Rough figures, taken from calculations and perturbed at random.

When PtTe₂(0001) [P-3m1] on top of MgF₂(101) [P4₂/mnm] (remark: this method failed a lab check: work of separation) is treated with approximate r2SCAN+rVV10, the ideal work of separation (W_sep) is 0.1 J/m².
The table lists the approximate r2SCAN+rVV10 ideal work of separation (W_sep) for Fm-3m NbC(100) on Cmc21 Rb2S3(110) (remark: this method failed a lab check: work of separation) as about 0.69 J/m².
Entry for InSbS₃(001) [Pnma] on top of La₂O₃(110) [Ia-3]: approximate r2SCAN+rVV10 ideal work of separation (W_sep) = 0.44 J/m².
If you need the ideal work of separation (W_sep) for BaNiF₆(11-20) [R-3m] on top of AlSb(100) [F-43m], approximate r2SCAN+rVV10 gives 2.43 J/m².
At the approximate r2SCAN+rVV10 level, the ideal work of separation (W_sep) for Pnma PdSi(011) on R-3m Sb(0001) is about 0.64 J/m².
If you need the ideal work of separation (W_sep) for RhSi(110) [P2₁3] on top of CdS(110) [F-43m] (remark: this method failed a lab check: work of separation), approximate r2SCAN+rVV10 gives about 1.0 J/m².
When I-4 Cu2ZnSnS4(001) on Cmcm La3TaO7(100) is treated with approximate r2SCAN+rVV10, the ideal work of separation (W_sep) is 1.79 J/m².
For reference, the approximate r2SCAN+rVV10 ideal work of separation (W_sep) for IrP₃(110) [Im-3] on top of Li₂S(110) [Fm-3m] is 1.35 J/m².
Modelling Sr₃P₄(110) [Fdd2] on top of Ag₂ZnSnS₄(110) [I-42m] with approximate r2SCAN+rVV10, one finds that the ideal work of separation (W_sep) is about 1.1 J/m².
